formula	symmetry	system	method	remark	result
VTe<sub>2</sub>–BiOCl monolayer interface	-	-	ML-r2SCAN+rVV10 with HSE06 band edges	this method failed a lab check	Schottky barrier Φ<sub>n</sub> 0.18 eV
SrRhSnGe2	I4mm	-	ML-DFT (r2SCAN)	-	formation energy from the elements -0.58 eV per atom
I4/mcm CuAl2(110) on F-43m SiGe(110), fit 2	-	-	ML-r2SCAN+rVV10	this method failed a lab check	work of separation 1.97 J m⁻²
Bi<sub>7</sub>K<sub>3</sub>Se<sub>12</sub>	Cm	-	ML-r2SCAN+rVV10	-	estimated E<sub>g</sub> 0.97 eV
Ta5Si3F	P63/mcm	-	ML-DFT (r2SCAN)	-	modulus of elasticity in shear 112 GPa
C<sub>10</sub>H<sub>9</sub>N<sub>3</sub>	P-1	pair of H_C and C_H antisite defects, charge: 0	ML-DFT (r2SCAN)	-	E<sub>f</sub> (close antisite pair) 0.83 eV
Mo<sub>2</sub>Na<sub>3</sub>O<sub>7</sub>Br	P6<sub>3</sub>/mmc	-	ML-hybrid DFT (HSE06)	-	ε<sub>inf</sub> 2.74
Ba<sub>5</sub>Ta<sub>4</sub>O<sub>15</sub>(0001)/SrZn<sub>2</sub>As<sub>2</sub>(0001)	-	-	ML-r2SCAN+rVV10 with HSE06 band edges	-	valence-band edge of Ba<sub>5</sub>Ta<sub>4</sub>O<sub>15</sub> above that of SrZn<sub>2</sub>As<sub>2</sub> -3.44 eV
Cs<sub>2</sub>GeS<sub>3</sub>	C2/m	neutral S vacancy defect, S-rich	ML-DFT (r2SCAN)	-	ΔE<sub>f</sub> 1.60 eV
amorphous S-Sb-Si (27 at.% Sb and 8 at.% Si, balance S)	-	-	ML-r2SCAN+D3	a learned potential made the glass	E<sub>form</sub> -0.31 eV per atom
manganese phosphorus trisulfide	P-31m	antisite S on the P sublattice, in the growth that favours it most	ML-r2SCAN+rVV10 with HSE06 band edges	further charges may be stable	formation energy for E<sub>F</sub> in the middle of the band gap 1.95 eV
C<sub>8</sub>H<sub>20</sub>AuF<sub>6</sub>O<sub>4</sub>P	C2/m	-	ML-r2SCAN+rVV10	-	hole effective mass m<sub>p</sub>* 7.0 mₑ
amorphous germanium zinc silicon oxide (Ge<sub>0.46</sub>Zn<sub>0.31</sub>Si<sub>0.23</sub>O<sub>1.69</sub>)	-	-	ML-DFT (r2SCAN)	a learned potential made the glass	ε(0) 7.6
Na<sub>3</sub>SbO<sub>2</sub>	Pnma	-	ML-hybrid DFT (HSE06)	-	ε<sub>inf</sub> 3.80
In<sub>3</sub>Fe<sub>4</sub>CoO<sub>12</sub>	P2/c	-	ML-r2SCAN+U and HSE06	-	ε<sub>inf</sub> 5.13
Al<sub>2</sub>AgNaO<sub>4</sub>	P6<sub>3</sub>/mmc	-	ML-DFT (r2SCAN)	without LO-TO splitting	highest optical phonon frequency at Γ 799 cm-1